Machine-learning estimates, not calculations

{"compound": "HfB2(0001) on CaHBr(001)", "method": "surrogate r2SCAN+rVV10", "remark": "this method failed a lab check: work of separation", "work of separation per unit area [J/m^2]": 0.43}
{"compound": "ScSe(100) on SnO2(100)", "method": "surrogate r2SCAN+rVV10", "remark": "this method failed a lab check: work of separation", "work of separation per unit area [J/m^2]": 2.46}
{"compound": "P63/mmc MoSe2(0001) on Pnma TlAgTe(101)", "method": "surrogate r2SCAN+rVV10", "work of separation per unit area [J/m^2]": 0.33}
{"compound": "Zr2Ni(211) on Ag(100)", "method": "surrogate r2SCAN+rVV10", "work of separation per unit area [J/m^2]": 2.8}
{"compound": "R-3m Sb(01-15) on P63mc CdSe(10-10)", "method": "surrogate r2SCAN+rVV10", "remark": "this method failed a lab check: work of separation", "work of separation per unit area [J/m^2]": 0.44}
{"compound": "AuSn4(010) on HfC(100)", "method": "surrogate r2SCAN+rVV10", "work of separation per unit area [J/m^2]": 1.66}
{"compound": "WO3(001) on Ca3V2O8(100)", "method": "surrogate r2SCAN+rVV10", "work of separation per unit area [J/m^2]": 0.63}
{"compound": "Cu(100) on CaSnF6(11-20)", "method": "surrogate r2SCAN+rVV10", "remark": "this method failed a lab check: work of separation", "work of separation per unit area [J/m^2]": 0.64}
{"compound": "LaPb3(110) on LaPd3(110)", "method": "surrogate r2SCAN+rVV10", "work of separation per unit area [J/m^2]": 2.35}
{"compound": "BaSnO3(100) on MgAl2C2(0001)", "method": "surrogate r2SCAN+rVV10", "work of separation per unit area [J/m^2]": 2.27}
{"compound": "Cu3Al(021) on cubic C(111)", "method": "surrogate r2SCAN+rVV10", "remark": "this method failed a lab check: work of separation", "work of separation per unit area [J/m^2]": 4.25}
{"compound": "ScAl3(100) on Co2MnGa(100)", "method": "surrogate r2SCAN+rVV10", "work of separation per unit area [J/m^2]": 5.18}